Estimates for ideal, clean interfaces

1. ilmenite-type CaSnO3(0001) grown on rhombohedral Te4O9(0001): ML-predicted r2SCAN+rVV10 work of separation 0.88 J/m²
2. hcp Lu(0001) grown on stannite Cu2CdSnTe4(101): ML-predicted r2SCAN+rVV10 (remark: this method failed a lab check: work of separation) work of separation 2.57 J/m²
3. cubic Rb2SnCl6(110) grown on tetragonal Cu2ZnSiTe4(110): ML-predicted r2SCAN+rVV10 work of separation 0.3 J/m²
4. rutile RuO2(101) grown on α-B6O(0001): ML-predicted r2SCAN+rVV10 (remark: this method failed a lab check: work of separation) work of separation 4.48 J/m²
5. P6/mmm TaB2(10-12) on Fm-3m Pt(111): ML-predicted r2SCAN+rVV10 work of separation 4.72 J/m²
6. hexagonal Zr5Al3C(10-10) grown on ZrSi2-type HfGe2(010): ML-predicted r2SCAN+rVV10 work of separation 3.14 J/m²
7. tetragonal CuAl2(211) grown on hcp Os(0001): ML-predicted r2SCAN+rVV10 work of separation 4.36 J/m²